- orthorhombic YZnCa2 [Cmcm]: ML-r2SCAN meta-GGA plasma frequency 2.4 eV
- orthorhombic Mg16ScNb7N16 [Pmm2]: ML-r²SCAN+rVV10 plasma frequency 2.4 eV
- Y3Cu4B4C3 [I4/mmm]: ML-r2SCAN meta-GGA plasma frequency 4.0 eV
- Ni2Be17 [R-3m]: ML-r2SCAN meta-GGA plasma frequency 4.1 eV